Machine-learning estimates, not calculations

monoclinic hafnium oxide, pair made of a Nb-on-Hf substitution and a Ta-on-Hf substitution by ML-predicted HSE06 (remark: shallow levels aren't counted) → transition level above valence band (+2/+1) 3.55 eV
3C-silicon carbide (space group F-43m), pair made of a Mg-on-Si substitution and a vanadium interstitial defect by surrogate HSE06 (remark: shallow levels aren't counted) → transition level above valence band (0/-1) 2.19 eV
alpha-quartz silica, pair made of a Ba-on-Si substitution and a Sn-on-Si substitution by estimated HSE06 (remark: shallow levels aren't counted) → transition level above valence band (0/-1) 2.86 eV